Estimated by a model fitted to DFT

estimated HSE06 predicts that the Mg-S pair (Mg_Hf–S_O) in ferroelectric orthorhombic hafnium oxide has an E_bind for neutral defects (> 0 is attractive) of 3.5 eV.
surrogate HSE06 predicts that the Cl-H pair (Clᵢ–Hᵢ) in 4H-silicon carbide has an E_bind for Fermi energy at the valence band edge (> 0 is attractive) of 0.27 eV.